Approximate values from a learned model.

With ML-r2SCAN+rVV10, we obtain for Ra2OIF (space group C2/m, no. 12) a predicted energy gap of 3.05 eV.
With ML-DFT-r2SCAN, we obtain for the (100) surface of Sc2Ni(SO4)2(TeO3)2 (space group P-1) (from the bulk band edges) a VBM depth below vacuum of 7.34 eV.
Calculations on amorphous Hf–As–Se (25 at.% Hf, 22 at.% As and 53 at.% Se) with ML-r2SCAN+rVV10 (remark: a learned potential made the glass) yield a tensile modulus of 37.4 GPa.
With ML-r2SCAN+U, we obtain for lithium magnesium phosphate (LiMgPO4) (space group C2/c, no. 15) (at T = 300 K) an isotope-pure lattice thermal conductivity (LTC) of 9.1 W/mK.
With ML-DFT-r2SCAN, we obtain for PdCo4Sc5 (space group P4/mmm, no. 123) a shear modulus of elasticity of 62 GPa.
With ML-DFT-r2SCAN, we obtain for magnesium cyanamide (MgCN2) (space group R-3m, no. 166) a hole effective mass of 1.40 mₑ.
Calculations on SiGe (001) contacted by ScCu2Ga with ML-DFT-r2SCAN yield a γ_int of 0.24 J/m².
Calculations on Pd4Se (100) (P-42_1c) on top of Rb2MoS4 (110) (Fd-3m) with ML-r2SCAN+rVV10 with HSE06 band edges (remark: this method failed a lab check) yield an electron barrier height of 0.56 eV.
Calculations on Na (110)/AlF3 (10−10) (rhombohedral trifluoride structure) with ML-r2SCAN+rVV10 with HSE06 band edges yield an electron barrier height of 1.83 eV.
With ML-DFT-r2SCAN, we obtain for the (100) surface of Cs2BaPtO4 (space group P21/c) a VBM depth below vacuum of 2.16 eV.
With ML-DFT-r2SCAN, we obtain for MnSmP (space group Cmcm, no. 63) a formation enthalpy of -1.10 eV/atom.
Calculations on Zr3Ge on amorphous ZrO2 with ML-DFT-r2SCAN (remark: a learned potential made the glass; this method failed a lab check) yield an EWF of 3.69 eV.
Calculations on P2N7H12Br (space group P-4m2, no. 115) with ML-DFT-r2SCAN yield a hole effective mass of 6.4 mₑ.
With ML-DFT-r2SCAN, we obtain for Ir4Mg3Si (space group I4/mmm, no. 139) a free-carrier plasma frequency of 6.86 eV.
Calculations on crystalline HfTiN2 on amorphous HfSiO4 with ML-DFT-r2SCAN (remark: a learned potential made the glass) yield an ideal work of separation with unrelaxed surfaces of 1.50 J/m².
Calculations on the (0001) facet of AlRuReSi2 (space group P3m1, no. 156) with ML-DFT-r2SCAN yield a H2O adsorption energy (r2SCAN) of -0.86 eV.